ML estimates (not first-principles results)

TiLa$_3$SbO$_9$ (P2$_1$); ML-DFT-r2SCAN; r2SCAN band gap without spin-orbit coupling 3.71 eV
BaCd2Se2S2 (P6/mmm); ML-DFT-r2SCAN; r2SCAN band gap without spin-orbit coupling 1.14 eV
AlCa$_2$SbO$_6$ (Pmm2); ML-DFT-r2SCAN; r2SCAN band gap without spin-orbit coupling 3.80 eV
Ba$_{10}$CsSb$_3$As$_6$ (I4mm); ML-DFT-r2SCAN; r2SCAN band gap without spin-orbit coupling 0.59 eV
AmBi5O9 (Cm); ML-DFT-r2SCAN; r2SCAN band gap without spin-orbit coupling 0.74 eV
Ag$_4$B$_4$TeSe$_3$S$_4$ (Cc); ML-DFT-r2SCAN; r2SCAN band gap without spin-orbit coupling 1.86 eV
SnZrCaBaO$_6$ (F$\bar{4}$3m); ML-DFT-r2SCAN; r2SCAN band gap without spin-orbit coupling 4.72 eV
U$_2$O$_2$IBr (P4mm); ML-DFT-r2SCAN; r2SCAN band gap without spin-orbit coupling 0.60 eV
Tl2AgPdBr5 (P4/mmm); ML-DFT-r2SCAN; r2SCAN band gap without spin-orbit coupling 0.62 eV
NbKB$_2$O$_6$ (Pmn2$_1$); ML-DFT-r2SCAN; r2SCAN band gap without spin-orbit coupling 3.97 eV
PaFrAs$_2$ (R$\bar{3}$m); ML-DFT-r2SCAN; r2SCAN band gap without spin-orbit coupling 1.25 eV
C$_{34}$H$_{28}$N$_4$ (C2/m); ML-DFT-r2SCAN; r2SCAN band gap without spin-orbit coupling 2.58 eV
La$_2$O$_3$ (P$\bar{3}$m1); ML-DFT-r2SCAN; r2SCAN band gap without spin-orbit coupling 4.28 eV
ScLiSrTe$_2$Se (Cmcm); ML-DFT-r2SCAN; r2SCAN band gap without spin-orbit coupling 1.06 eV
NaSH (P$\bar{1}$); ML-DFT-r2SCAN; r2SCAN band gap without spin-orbit coupling 3.82 eV
SnGeP$_2$ (P1); ML-DFT-r2SCAN; r2SCAN band gap without spin-orbit coupling 0.40 eV
AlZnBiSe$_4$ (P4/nnc); ML-DFT-r2SCAN; r2SCAN band gap without spin-orbit coupling 1.64 eV
TiPbSeN2O11 (P-1); ML-DFT-r2SCAN; r2SCAN band gap without spin-orbit coupling 3.10 eV
WCa$_3$N$_4$ (P2$_1$/c); ML-DFT-r2SCAN; r2SCAN band gap without spin-orbit coupling 2.89 eV
Sr2CeThP4 (P2/m); ML-DFT-r2SCAN; r2SCAN band gap without spin-orbit coupling 0.70 eV
Rb2AgPdBr5 (P4/mmm); ML-DFT-r2SCAN; r2SCAN band gap without spin-orbit coupling 0.40 eV
Sr$_2$SiS$_4$ (Ama2); ML-DFT-r2SCAN; r2SCAN band gap without spin-orbit coupling 3.66 eV
MgCaAsI (R$\bar{3}$m); ML-DFT-r2SCAN; r2SCAN band gap without spin-orbit coupling 2.28 eV
Kr (P6$_3$/mmc); ML-DFT-r2SCAN; r2SCAN band gap without spin-orbit coupling 7.86 eV
Nb6V4Cu10Ge3O41 (P-3); ML-DFT-r2SCAN; r2SCAN band gap without spin-orbit coupling 1.41 eV
RaHf$_4$V$_6$O$_{24}$ (R$\bar{3}$); ML-DFT-r2SCAN; r2SCAN band gap without spin-orbit coupling 3.54 eV
ScNbO$_8$Se$_2$ (P2$_1$/c); ML-DFT-r2SCAN; r2SCAN band gap without spin-orbit coupling 3.28 eV
TaCuRaS$_4$ (P2$_1$/m); ML-DFT-r2SCAN; r2SCAN band gap without spin-orbit coupling 2.02 eV
PbRb$_2$Se$_3$ (P$\bar{1}$); ML-DFT-r2SCAN; r2SCAN band gap without spin-orbit coupling 1.42 eV
ScMgKSe$_3$ (Cmcm); ML-DFT-r2SCAN; r2SCAN band gap without spin-orbit coupling 2.17 eV
GaAlLi$_2$Cs$_4$As$_4$ (P$\bar{1}$); ML-DFT-r2SCAN; r2SCAN band gap without spin-orbit coupling 1.48 eV
Rb$_2$Sb$_4$S$_7$ (P2$_1$/c); ML-DFT-r2SCAN; r2SCAN band gap without spin-orbit coupling 1.75 eV